ML estimates for materials that may not exist

* Zn2Ca3Sb4 in C2/m: ML-hybrid DFT (HSE06) estimated VBM–CBM gap 0.00 eV
* CaTi2Ga4 in I4/mmm: ML-DFT (PBEsol) bulk modulus K 94 GPa
* amorphous SiO2/HfO2 with a mixed-oxide dipole layer (75% V, 25% Hg): ML-DFT (r2SCAN) (remark: a learned potential made the glass; this method failed a lab check; the HfO2 is largely crystalline) threshold voltage shift -0.451 V
* Sc5Co4Ni in P4/mmm, (112) surface: ML-DFT (r2SCAN) electron work function 3.66 eV
* Mo2Zn3O9 in P2_1/m, H in an interstitial position: ML-r2SCAN with HSE06 band edges (remark: further charges may be stable) acceptor ionization energy (0/-) 4.04 eV
* BiKSi2O4 in P-3m1: ML-DFT (r2SCAN) plasma frequency 3.84 eV
* amorphous Co73P13Sc14: ML-DFT (r2SCAN) (remark: a learned potential made the glass; the modulus is about 15% above a fully relaxed glass's) modulus of elasticity in tension 139 GPa
* Sn7Co8Sc7 in R3: ML-DFT (r2SCAN) plasma frequency 1.19 eV
* Mn2SiNi9Sb3 (001) surface in P4/mmm: ML-DFT (PBEsol) electron work function 4.54 eV
* Sr4Ga5Si3SnPd4Rh in Pmm2: ML-DFT (r2SCAN) G-modulus 32.9 GPa
* Nb8La4Sr3O28 (010) surface in Imm2: ML-DFT (r2SCAN) specific surface energy 0.86 J m⁻²
* RuSiAsP in Pnma: ML-r2SCAN, without spin-orbit coupling, averaged at 300 K, over all directions average hole effective mass 0.43 m_e